Estimates for ideal, clean interfaces

compound & theory & remark & work of separation [J/m²] \\
\hline
P63/mmc NbSe2(0001) on P4/mbm YB4(100) & estimated r²SCAN+rVV10 & - & 1.51 \\
Fm-3m KH(100) on I-42d CaGeN2(001) & estimated r²SCAN+rVV10 & - & 1.08 \\
P4/mmm NbIr(100) on Cmcm TiSi2(021) & estimated r²SCAN+rVV10 & - & 4.48 \\
trigonal titanium diselenide (0001)/cubic iridium(100) interface & estimated r²SCAN+rVV10 & - & 1.77 \\
orthorhombic cesium sulfide (001)/orthorhombic gadolinium scandate (001) interface & estimated r²SCAN+rVV10 & - & 0.36 \\
P3121 IrGe4(10-11) on P4/mmm PdHg(101) & estimated r²SCAN+rVV10 & - & 1.85 \\
R-3m Sb2Te2Se(0001) on R-3m AgScO2(0001) & estimated r²SCAN+rVV10 & - & 0.93 \\
cubic lanthanum dihydride (110)/orthorhombic Sr3GeO(100) interface & estimated r²SCAN+rVV10 & this method failed a lab check: work of separation & 1.12 \\
aluminum(111)/scandium disilicate (110) (thortveitite type) interface & estimated r²SCAN+rVV10 & this method failed a lab check: a work of adhesion's change between two substrates & 0.74 \\
cubic nickel monoaluminide (111)/tetragonal titanium aluminide (001) interface & estimated r²SCAN+rVV10 & - & 4.4 \\
Cd(0001) on Al-ended Ta2AlC(0001) (211 MAX structure) & estimated r²SCAN+rVV10 & this method has passed no lab check, and failed one on pairs that react & 1.75 \\
cubic HoRh(110)/rhombohedral calcium cyanamide (11-20) interface & estimated r²SCAN+rVV10 & this method failed a lab check: work of separation & 1.05 \\